Estimated by a model fitted to DFT

4H-SiC, nearest-neighbor pair of a K_C substitution and Be replacing a Si atom by ML-estimated HSE06 => binding energy in the neutral charge state 4.73 eV
monoclinic HfO2, phosphorus on the oxygen site next to a fluorine atom at an interstitial site by ML-estimated HSE06 => complex binding energy for total charge 0 1.77 eV